formula	symmetry	theory	RI at 589 nm (along c)
La2MnO4(AsO4)	Cmme	ML-r²SCAN+U shifted to the HSE06 gap	2.06